ScCr2VO6 (space group Cmc21) by ML-r2SCAN+U -> predicted Eg^dir 1.49 eV